Learned estimates of DFT results (not simulated directly).

Q: What does ML-DFT (r2SCAN) give for gallium silicide (GaSi) (space group Cmcm)?
A: The bulk modulus is 76 GPa.

Task: estimate the ML-r2SCAN+rVV10 result for Y2LiAlTe5 (space group Cmc21).
Answer: hole mass 0.64 m_e

Task: estimate the ML-DFT (r2SCAN) result for a (10-1)-oriented surface of calcium ruthenium arsenide (CaRu3As2) (space group C2/m).
Answer: work function 3.96 eV

Q: What does ML-HSE06 + spin-orbit coupling give for the GaAs0.5P0.5–In0.3125Al0.375Ga0.3125As heterointerface, strained to GaP (001) (remark: this method failed a lab check)?
A: The electron barrier from the first layer into the second is -0.32 eV.